Learned estimates of DFT results for possibly hypothetical materials (not simulated directly)

formula, symmetry, case, functional, remark, result
rhombohedral C6Fe2Ga5Mo5Y2, R-3m, -, ML-PBEsol, -, bulk resistivity at room temperature 98 μΩ·cm
BaSr2CaS4, P2/m, -, ML-r2SCAN+rVV10, without LO-TO splitting, highest phonon wavenumber at q = 0 (without LO–TO splitting) 265 1/cm
Zn in Al at 450 K, -, -, ML-r2SCAN, -, ΔG_seg at grain boundaries -0.2 eV
glassy Si0.37La0.34Hf0.29OxNy (N/(N+O) = 0.11), -, -, ML-r2SCAN with HSE06's shift, a learned potential made the glass; this method failed a lab check, predicted Tauc optical gap 4.8 eV
gersdorffite-P213 (AsNiS), -, (100) facet, ML-r2SCAN, -, WF 5.0 eV
rhombohedral MgTiO3(0001)/cubic MgO(100) heterointerface, -, -, ML-r2SCAN+rVV10 with HSE06 band edges, -, valence band lineup (MgTiO3 measured from MgO) -1.0 eV
"cubic Pt(111) on hexagonal Mg(0001), fit 4", -, -, ML-r2SCAN+rVV10, this method failed a lab check, work of separation 3.9 J/m^2
orthorhombic MgTe4Zn3, Pmn21, calculated at 300 K, ML-r2SCAN+rVV10, -, lattice contribution to thermal conductivity in the isotopically pure limit 11 W/(m·K)
Sc3Os/a-HfO2 interface, -, -, ML-r2SCAN, a learned potential made the glass, rigid work of separation 3.7 J/m^2
monoclinic Cu4RuSb(100) surface, P21/m, -, ML-r2SCAN, -, E_surf 1.1 J/m^2
hexagonal LuO3Y(10-10) surface, P63/mmc, -, an ML model of the study of adsorption in HSE06+D4 (starting from r2SCAN's structures), -, fluorine adsorption energy E_ads at the HSE06-D4 level -0.3 eV
In0.5Al0.3125Ga0.1875As/In0.3125Al0.25Ga0.4375As heterostructure on In0.75Al0.25P(001), -, -, ML-HSE06 with spin–orbit coupling, this method failed a lab check, valence band lineup (In0.5Al0.3125Ga0.1875As measured from In0.3125Al0.25Ga0.4375As) 0.0 eV
KTaO3/SrSnO3 heterostructure on LSAT(001), -, -, an ML model of a dielectric-dependent hybrid with spin–orbit coupling, this method failed a lab check, conduction band lineup (SrSnO3 measured from KTaO3) 0.6 eV
monoclinic Mg5S6Sr, C2/m, -, ML-r2SCAN, without LO-TO splitting, highest phonon wavenumber at q = 0 (without LO–TO splitting) 360 1/cm
Ag2AlBS4, I-4, -, ML-r2SCAN, -, r2SCAN electronic dielectric constant 6.1
"TaRh3 on Si(111), with segregated Se", -, -, ML-r2SCAN, -, interfacial energy γ -0.6 J/m^2
orthorhombic CaGa4Rh, Cmcm, -, ML-r2SCAN+rVV10, -, predicted band gap 0.0 eV
tetragonal As2BaSi, I-42d, -, "ML-r2SCAN+rVV10, quasi-harmonic to first order", -, α_V/3 at room temperature (r2SCAN) 12 10⁻⁶/K
GeSi3O8, P3221, "In on Ge's site, in the growth that favours it most", ML-r2SCAN with HSE06 band edges, further charges may be stable, E_form (E_F at midgap) 1.8 eV
amorphous Ga40Se27S33, -, -, ML-r2SCAN+rVV10, a learned potential made the glass, ΔE_form -0.6 eV atom⁻¹
cubic LaMg3(111)/monoclinic ZnSiO3(100) contact, -, -, ML-r2SCAN+rVV10 with HSE06 band edges, this method failed a lab check, n-type barrier height 0.7 eV
"glassy PbO-ZrO2 (40 mol% ZrO2, balance PbO)", -, -, ML-r2SCAN+rVV10, a learned potential made the glass, Young's modulus of elasticity 48 GPa
tetragonal Cu2O6Sr3, I4/mmm, -, ML-r2SCAN, -, plasma frequency ω_p 1.7 eV
Sr(111) on Al2O3(01−12) (corundum structure), -, -, ML-r2SCAN+rVV10 with HSE06 band edges, -, n-type barrier height 2.8 eV